Estimates, from a fitted model

ML-estimated characteristic Debye temperature [K]:
ruthenium trioxide (RuO3) | 437
LaNiN2 (Amm2) | 402
LaAl12Co4 (Im-3) | 535
RuBiS | 324
Y7Li5Ge11 | 349
KZnBi | 171
NiInSi | 353
Ge2LaPd | 292